In place of calculations or measurements, all entries below give a machine-learned model's estimate of what the named method would yield. Some random noise has been added.

For the dopant segregation energy (best interface site relative to the semiconductor interior, negative if the interface is preferred) of one Ge atom in place of a host Si atom at the interface that Si(111) forms with HfRh₃ (remark: an idealized interface), ML-predicted r²SCAN yields -0.2 eV.
The ML-predicted r²SCAN value of the interfacial segregation energy (energy at the preferred interface site, taking the semiconductor interior as zero) for ZrSi (FeB type) on Ge(100) with the Ag_i defect at the interface (remark: an idealized interface) is about -2.3 eV.
Turning to an interface holding 13.7 atoms/nm² of B between Au(111) and Co2Si-structured Ni₂Si(210) (remark: not checked against measurements), the ML-predicted r²SCAN work of separation (relaxed, with the impurity staying on whichever surface gives the lower energy) amounts to about 1.53 J/m^2.
Modelling one vanadium atom in an interstitial position held at a vacancy with one Sb on neighbouring lattice sites in diamond cubic silicon with ML-predicted HSE06, one finds that the incremental binding energy (separate cluster and interstitial minus the combined complex, all neutral) is about 2.8 eV.
